Estimates only: a machine-learned model predicted what each named method would give, and no value below is a calculation or measurement. Some random noise has been added.

What does surrogate HSE06 give for the binding energy (drop in energy from two distant neutral defects to one neutral pair) of a complex of one C atom in place of a host Ca atom and Li at an interstitial site at nearest-neighbour separation in fluorite CaF2? about 2.54 eV.
Estimated neutral complex binding energy for Nb substituting for Zr adjacent to one Cl atom in an interstitial position in monoclinic ZrO2 (surrogate HSE06): about 4.1 eV.
This section concerns the Si_Ge substitutional defect directly beside the N-on-O substitution in GeO2 (P42/mnm), whose binding energy (cost of moving the two defects far apart, all species neutral) in surrogate HSE06 is -0.2 eV.
Note that the surrogate HSE06 pair stabilization energy (energy saved by combining two neutral defects into a neutral complex) for the 1NN complex of one Ni atom in an interstitial position with the P_Te substitutional defect in zinc-blende CdTe is 1.4 eV.
Note that the surrogate HSE06 pair binding energy (neutral charge states, negative if unbound) for a vacant Mo site immediately neighbouring the vanadium-on-Mo substitution in MoS2 (P63/mmc) is -0.05 eV.
